Calculated results with some random noise added

We ran approximate HSE06 on Ga on Zr's site next to Nb on Zr's site in monoclinic ZrO2 (P21/c) (remark: the host may rearrange around Ga_Zr–Nb_Zr(+2)) and found that its double donor level (+2/+1) below Ec is 5.2 eV.